Machine-learning estimates, not calculations

Crystal	Space group	Case	Theory	Result
rutile TiO2	-	nearest-neighbour pair of the N interstitial and one N atom in an interstitial position	ML-predicted HSE06	neutral complex dissociation energy 1.05 eV
litharge-type SnO	-	nearest-neighbor pair of a Co interstitial and As at an O site	ML-predicted HSE06	binding energy associated with As_O(-1) + Co_i(+2) → As_O–Co_i(+1) 0.77 eV
bulk hexagonal BN	-	complex of substitutional Fe on the B sublattice and Si substituting for B	estimated HSE06	binding energy (positive if they attract) (Fermi level at the valence band's top) -0.3 eV
α-quartz SiO2	P3221	nearest-neighbour pair of the Si vacancy and C occupying one O site	ML-estimated HSE06	binding energy, neutral complex from neutral partners 6.77 eV
rhombohedral LaAlO3	-	nearest-neighbour pair of W at a site normally held by La and Si on the La sublattice	ML-HSE06	pair binding energy (Si_La(-1) + W_La(0) → Si_La–W_La(-1)) 1 eV
zinc-blende GaAs	-	complex of the Na-on-Ga substitution and N substituting for As at nearest-neighbour separation	ML-HSE06	binding energy (attraction positive) for N_As(0) + Na_Ga(-2) → N_As–Na_Ga(-2) 0.92 eV
monoclinic HfO2	-	Al_Hf-Mn_i complex	estimated HSE06	energy released by the reaction Al_Hf(-1) + Mn_i(+3) → Al_Hf–Mn_i(+2) 2.07 eV
quartz-type GeO2	-	one Y atom in place of a host Ge atom as a nearest neighbour of interstitial C	ML-HSE06	stabilization energy of the pair in Y_Ge(-1) + C_i(0) → Y_Ge–C_i(-1) 1.01 eV
zinc-blende ZnS	-	complex of the Zr_Zn substitutional defect and a single Sb atom replacing Zn at nearest-neighbour separation	estimated HSE06	fixed-charge binding energy for Sb_Zn(-1) + Zr_Zn(0) → Sb_Zn–Zr_Zn(-1) 0.56 eV
hexagonal La2O3	P-3m1	Mg substituting for La next to the Hf-on-La substitution	estimated HSE06	charge-conserving binding energy for Hf_La(-1) + Mg_La(-1) → Hf_La–Mg_La(-2) 0.24 eV
fluorite CaF2	-	vacancy on the Ca sublattice paired with Be substituting for Ca at nearest-neighbour distance	estimated HSE06	binding energy of the complex formed via Be_Ca(-2) + v_Ca(-2) → Be_Ca–v_Ca(-4) -0.98 eV
bixbyite In2O3	Ia-3	P on In's site next to interstitial H	ML-HSE06	binding energy (positive if they attract) (P_In(0) + H_i(+1) → P_In–H_i(+1)) 1.13 eV
wurtzite ZnO	-	Ti_Zn-Cl_i pair	ML-HSE06	binding energy (positive if they attract) (between neutral defects) 0.07 eV
cuprite Cu2O	-	one Mo atom in place of a host Cu atom with Ga occupying one Cu site as its nearest neighbour	ML-HSE06	neutral-state association energy 0.12 eV
zinc-blende ZnSe	-	Li on Zn's site next to W on Zn's site	ML-predicted HSE06	energy released by the reaction Li_Zn(-1) + W_Zn(+1) → Li_Zn–W_Zn(0) 0.44 eV
wurtzite GaN	P63mc	Ga at an interstitial site adjacent to the N monovacancy	ML-estimated HSE06	binding energy when E_F lies at mid-gap 1.31 eV
SiGe, ordered as zinc blende (the real alloy is random)	-	C on the Si sublattice and the C-on-Ge substitution on neighbouring sites	ML-estimated HSE06	fixed-charge binding energy for C_Ge(0) + C_Si(0) → C_Ge–C_Si(0) -0.69 eV
zinc-blende CdTe	F-43m	Br on Te's site next to La on Cd's site	ML-HSE06	binding energy with pair and constituents neutral 0.16 eV
ZnTe	F-43m	Sn at a site normally held by Zn and Co at an interstitial site on neighbouring sites	ML-estimated HSE06	pair binding energy (Sn_Zn(0) + Co_i(0) → Sn_Zn–Co_i(0)) 0.29 eV
4H-SiC	P63mc	Pt in place of one Si atom paired with Zn replacing a C atom	ML-predicted HSE06	binding energy (positive if they attract) (Pt_Si(0) + Zn_C(+1) → Pt_Si–Zn_C(+1)) 1.89 eV
zircon-type ZrSiO4	-	nearest-neighbor pair of a Sc_Si substitution and fluorine substituting for oxygen	surrogate HSE06	neutral binding energy 6.12 eV
w-AlN	-	O on N's site next to P on N's site	surrogate HSE06	Fermi-level-dependent binding energy at mid-gap 0.07 eV
α-Al2O3	-	niobium at an aluminum site paired with titanium in place of one aluminum atom	ML-predicted HSE06	pair binding energy at total charge -2 0.46 eV
monoclinic ZrO2	P21/c	Li_Zr-Y_Zr complex	ML-estimated HSE06	binding energy (attraction positive) for Li_Zr(-1) + Y_Zr(-1) → Li_Zr–Y_Zr(-2) 0.3 eV